Within ML-r²SCAN, intermetallic La2In2Sn (C2/m) is found to have an ε_2 at 5 eV excluding the intraband (Drude) term of 7.82.

Within ML-r²SCAN, intermetallic Cu6IrSn (P4/mmm) is found to have an ε_2 at 5 eV excluding the intraband (Drude) term of 6.85.

Y4Zr3Sc3AlGaPt14 (P4mm) was studied in ML-r²SCAN, where its ε_2 at 5 eV excluding the intraband (Drude) term equals 11.5.

Within ML-r²SCAN, Y8As4TeO3 (R-3m) is found to have an ε_2 at 5 eV excluding the intraband (Drude) term of 7.35.

intermetallic Cu6V2Al (C2/m) was studied in ML-r²SCAN, where its ε_2 at 5 eV excluding the intraband (Drude) term equals 8.04.

Within ML-r²SCAN, Ag6CrHf6In5Mg2 (R3) is found to have an ε_2 at 5 eV excluding the intraband (Drude) term of 7.50.

Nb2ZnGa8Fe6Pd5Pt (Pbcm) was studied in ML-r²SCAN, where its ε_2 at 5 eV excluding the intraband (Drude) term equals 8.8.

Within ML-r²SCAN, intermetallic ZrTiNi4Ag2 (I-4m2) is found to have an ε_2 at 5 eV excluding the intraband (Drude) term of 6.89.

the zirconium rhodium selenide ZrRh6Se (P4/mmm) was studied in ML-r²SCAN, where its ε_2 at 5 eV excluding the intraband (Drude) term equals 8.9.

the titanium ruthenium germanide TiRuGe (I4mm) was studied in ML-r²SCAN, where its ε_2 at 5 eV excluding the intraband (Drude) term equals 12.1.

Within ML-r²SCAN, LaRu5Ga7 (Imm2) is found to have an ε_2 at 5 eV excluding the intraband (Drude) term of 10.0.

Within ML-r²SCAN, Al3Pt2Sn3 (Cmcm) is found to have an ε_2 at 5 eV excluding the intraband (Drude) term of 6.91.

Within ML-r2SCAN+rVV10, Bi3SbP4 (Pm-3m) is found to have an ε_2 at 5 eV excluding the intraband (Drude) term of 1.60.

the platinum gallium boride Pt3GaB (R32) was studied in ML-r²SCAN, where its ε_2 at 5 eV excluding the intraband (Drude) term equals 8.8.

Within ML-r2SCAN+rVV10, BiP2Pr6Te3 (C2/m) is found to have an ε_2 at 5 eV excluding the intraband (Drude) term of 9.5.

Ir5Cu5B2 (F-43m) was studied in ML-r²SCAN, where its ε_2 at 5 eV excluding the intraband (Drude) term equals 7.58.

intermetallic W2Ni3Pt4 (C2/m) was studied in ML-r²SCAN, where its ε_2 at 5 eV excluding the intraband (Drude) term equals 8.5.

Within ML-r²SCAN, intermetallic MgAl8Cu3Pt12 (P4/mmm) is found to have an ε_2 at 5 eV excluding the intraband (Drude) term of 6.34.

Within ML-r²SCAN, La7Cu14IrRu8 (P21/m) is found to have an ε_2 at 5 eV excluding the intraband (Drude) term of 7.87.

intermetallic Mg3Al2In2 (C2/m) was studied in ML-r²SCAN, where its ε_2 at 5 eV excluding the intraband (Drude) term equals 1.31.

intermetallic Ca2In3Mg (Cm) was studied in ML-r²SCAN, where its ε_2 at 5 eV excluding the intraband (Drude) term equals 3.65.

Ca3Cu7Ga2 (R-3m) was studied in ML-r²SCAN, where its ε_2 at 5 eV excluding the intraband (Drude) term equals 5.28.

Within ML-r²SCAN, intermetallic Ta2Rh9Cu (P4/mmm) is found to have an ε_2 at 5 eV excluding the intraband (Drude) term of 8.19.

Within ML-r²SCAN, B3InPd2RhSn2 (Amm2) is found to have an ε_2 at 5 eV excluding the intraband (Drude) term of 8.6.

Within ML-r²SCAN, Cs15ZnBi4 (P4/mmm) is found to have an ε_2 at 5 eV excluding the intraband (Drude) term of 1.89.

Ag2Ca4In2Sc6Sn3 (P63/mmc) was studied in ML-r²SCAN, where its ε_2 at 5 eV excluding the intraband (Drude) term equals 7.35.

Within ML-r²SCAN, intermetallic ErRhIrAg2 (I-4m2) is found to have an ε_2 at 5 eV excluding the intraband (Drude) term of 7.05.

the zirconium ruthenium silicide Zr3RuSi3 (C2/m) was studied in ML-r²SCAN, where its ε_2 at 5 eV excluding the intraband (Drude) term equals 10.4.

Within ML-r²SCAN, Sc3RhPt3 (R-3) is found to have an ε_2 at 5 eV excluding the intraband (Drude) term of 11.6.

the cerium thorium sulfide CeTh4S6 (Cmcm) was studied in ML-r²SCAN, where its ε_2 at 5 eV excluding the intraband (Drude) term equals 4.96.

Within ML-r²SCAN, BaBiSi (P-1) is found to have an ε_2 at 5 eV excluding the intraband (Drude) term of 7.24.

Within ML-r²SCAN, intermetallic AgTiPd4 (P-4m2) is found to have an ε_2 at 5 eV excluding the intraband (Drude) term of 5.56.